A fitted model's guesses for real and hypothetical materials (not first-principles results):

Calculations on substitutional Cr on the Ga site in orthorhombic CuHgBe2GaTe5 (C222_1) with ML-r2SCAN with HSE06 band edges (remark: further charges may be stable) yield a (0/1-) thermodynamic transition level above the valence band edge of 0.70 eV. With ML-r2SCAN with HSE06 band edges, we obtain for Li on Zn's site in Ag2ZnSiS4 (Pc) (remark: further charges may be stable) a (0/1-) thermodynamic transition level above the valence band edge of 0.26 eV. Calculations on a Cu vacancy defect in tetragonal AuCuAl2Te4 (I-42m) with ML-r2SCAN+rVV10 with HSE06 band edges (remark: further charges may be stable) yield a (0/1-) thermodynamic transition level above the valence band edge of 0.04 eV. With ML-r2SCAN with HSE06 band edges, we obtain for Mn on Nb's site in LaNbO4 (C2/c) (remark: further charges may be stable) a (0/1-) thermodynamic transition level above the valence band edge of 2.28 eV. With ML-HSE, we obtain for S vacancy in Lu2Se2S (Fddd) (remark: further charges may be stable) a (0/1-) thermodynamic transition level above the valence band edge of 2.46 eV. Calculations on substitutional Li on the Be site in tetragonal BeCN2 (I-42d) with ML-DD-RSH-CAM (remark: further charges may be stable) yield a (0/1-) thermodynamic transition level above the valence band edge of 1.65 eV. With ML-r2SCAN+rVV10 with HSE06 band edges, we obtain for substitutional P on the S site in triclinic Mg8Hg3CdS12 (P1) (remark: further charges may be stable) a (0/1-) thermodynamic transition level above the valence band edge of 1.30 eV. Calculations on In vacancy in In2ZrS5 (P2/m) with ML-HSE (remark: further charges may be stable) yield a (0/1-) thermodynamic transition level above the valence band edge of 0.71 eV.